These calculated values have been blurred a little, so none is exact

Task: estimate the approximate r2SCAN result for N_Ge + V_Ge complex with charge -2 in germanium (unpaired electrons: 1) (remark: The search reached its limit of time before it had tried every likely hop, so a lower path is likelier than usual; r2SCAN's barrier changed by +0.30 eV from the smaller supercell to the larger, so it may not be converged in the cell's size; At the lowest form or the saddle a carrier is only weakly bound, and spreads over much of the supercell).
Answer: migration barrier (in all three dimensions) 2.34 eV

Task: estimate the approximate HSE06 result for Fe interstitial in charge state +3 in HfSiO4 [I41/amd] (zircon-type, unpaired electrons: 5).
Answer: migration barrier (along [0 0 1]) 0.84 eV

Task: estimate the approximate HSE06 result for Co migration by the interstitial mechanism in Al2O3 [R-3c] (corundum, charge +3) (remark: At the highest saddle the closed shell isn't the lowest electronic state; If the spin changes on the way, to 4 unpaired electrons, the barrier in r2SCAN in the smaller cell could be as low as 4.15 eV; If the spin changes on the way, to 2 unpaired electrons, the barrier in r2SCAN could be as low as 3.87 eV; If the spin changes on the way, to 2 unpaired electrons, the barrier in HSE06 could be as low as 3.60 eV).
Answer: migration barrier (along [0 0 1]) 4.7 eV

Q: What does approximate r2SCAN give for Mg on interstitial sites in the +2 charge state in Cu2O (cuprite) (remark: The lowest form's or the saddle's largest moves, in the smaller cell and then in HSE06, add up to over 0.8 Å, so HSE06's value is less sure)?
A: The hopping barrier for long-range diffusion (in all three dimensions) is 0.06 eV.

Q: What does approximate r2SCAN give for Si on interstitial sites carrying total charge 0 in fluorite CaF2?
A: The long-range migration barrier (in all three dimensions) is 0.43 eV.

Q: What does approximate r2SCAN give for diffusing C interstitials in charge state +4 in ZrSiO4 (zircon-type)?
A: The energy barrier for diffusion (excluding formation) (along [0 0 1]) is 2.03 eV.

Task: estimate the approximate r2SCAN result for Ti_Ge + V_Ge complex carrying total charge -4 in rutile GeO2.
Answer: migration energy (along [0 0 1]) 3.55 eV

Task: estimate the approximate HSE06 result for the interstitial C atom with charge +4 in HfZrO4 (ordered ferroelectric).
Answer: long-range migration barrier (along [1 0 0]) 0.91 eV

Task: estimate the approximate HSE06 result for Ti(Y) diffusing via V(Y) in charge state -2 in Y2O3 [Ia-3] (bixbyite).
Answer: long-range migration barrier (in all three dimensions) 2.38 eV

Task: estimate the approximate r2SCAN result for interstitial S diffusion in BN [F-43m] (zinc-blende, charge 0).
Answer: energy barrier for diffusion (excluding formation) (in all three dimensions) 4.66 eV

Q: What does approximate r2SCAN give for the C_O–V_O complex [0] in polar orthorhombic HfO2?
A: The migration barrier (along [0 0 1]) is 1.02 eV.

Task: estimate the approximate r2SCAN result for migration of interstitial As in Si3N4 [P63/m] (β-phase, charge -1).
Answer: migration barrier (along [0 0 1]) 0.64 eV

Task: estimate the approximate HSE06 result for Hf migration by the interstitial mechanism in GaP [F-43m] (zinc-blende, charge 0, unpaired electrons: 2).
Answer: long-range migration barrier (in all three dimensions) 1.35 eV

Q: What does approximate HSE06 give for interstitial Cl atoms, q = +1 in LaAlO3 [R-3c] (rhombohedral)?
A: The migration energy (in all three dimensions) is 1.53 eV.

Task: estimate the approximate r2SCAN result for N substituting P and migrating via a P vacancy with charge +1 in InP [F-43m] (zinc-blende).
Answer: hopping barrier for long-range diffusion (in all three dimensions) 2.71 eV

Task: estimate the approximate r2SCAN result for migration of interstitial H in Sc2O3 [Ia-3] (bixbyite, charge +1).
Answer: hopping barrier for long-range diffusion (in all three dimensions) 1.16 eV

Q: What does approximate r2SCAN give for Ni migration by the vacancy mechanism in Pt [Fm-3m] (fcc, on Pt's site, paired with a vacancy of Pt)?
A: The migration barrier (in all three dimensions) is 0.89 eV.

Task: estimate the approximate r2SCAN result for Li on Zn moving with a neighbouring V_Zn in the -3 charge state in ZnS [F-43m] (zinc-blende) (remark: The guest and the vacancy have formal charges of one sign, so they may repel, and be kept together only by the definition).
Answer: migration enthalpy (in all three dimensions) 0.74 eV

Q: What does approximate r2SCAN give for the 0 state of C(O) diffusing via V(O) in rhombohedral LiTaO3 (remark: The lowest form's or the saddle's largest moves, in the smaller cell and then in HSE06, add up to over 0.8 Å, so HSE06's value is less sure)?
A: The migration barrier (within the (0 0 1) plane) is 1.58 eV.

Q: What does approximate r2SCAN give for migration of interstitial Pt in SiO2 [P3221] (α-quartz, charge +2)?
A: The long-range migration barrier (along [0 0 1]) is 0.45 eV.

Q: What does approximate r2SCAN give for Cu(i), q = +1 in TiO2 (rutile)?
A: The energy barrier for diffusion (excluding formation) (along [0 0 1]) is 0.37 eV.

Q: What does approximate r2SCAN give for the interstitial O atom carrying total charge 0 in InGaAs2 (ordered zinc-blende)?
A: The long-range migration barrier (within the (0 0 1) plane) is 1.64 eV.

Q: What does approximate HSE06 give for B_i in charge state +1 in GaAs (zinc-blende)?
A: The diffusion barrier (in all three dimensions) is 1.39 eV.

Q: What does approximate r2SCAN give for migration of interstitial Au in Si2N2O [Cmc21] (orthorhombic, charge -1)?
A: The rate-limiting migration barrier (along [0 0 1]) is 0.94 eV.

Task: estimate the approximate r2SCAN result for vacancy-mediated S_O (V_O partner) with charge +2 in wurtzite BeO.
Answer: long-range migration barrier (within the (0 0 1) plane) 2.08 eV

Task: estimate the approximate HSE06 result for migration of interstitial tungsten in Si [Fd-3m] (diamond-cubic, charge 0) (remark: At the highest saddle the closed shell isn't the lowest electronic state; If the spin changes on the way, to 2 unpaired electrons, the barrier in r2SCAN could be as low as 2.33 eV; If the spin changes on the way, to 2 unpaired electrons, the barrier in HSE06 could be as low as 2.27 eV; If the spin changes on the way, to 4 unpaired electrons, the barrier in r2SCAN in the smaller cell could be as low as 2.49 eV).
Answer: energy barrier for diffusion (excluding formation) (in all three dimensions) 2.86 eV

Q: What does approximate r2SCAN give for mobile interstitial B in the +3 charge state in SiC [F-43m] (3C)?
A: The migration barrier (in all three dimensions) is 3 eV.

Task: estimate the approximate r2SCAN result for interstitially diffusing Cu [0] in C (diamond-cubic, unpaired electrons: 1).
Answer: kinetic barrier to long-range diffusion (in all three dimensions) 0.73 eV

Q: What does approximate r2SCAN give for interstitial As carrying total charge 0 in WSe2 [P63/mmc] (bulk 2H, unpaired electrons: 1)?
A: The rate-limiting migration barrier (within the (0 0 1) plane) is 1.08 eV.

Q: What does approximate r2SCAN give for Sb in interstitial configuration in the -1 charge state in litharge-type SnO?
A: The migration barrier (within the (0 0 1) plane) is 0.65 eV.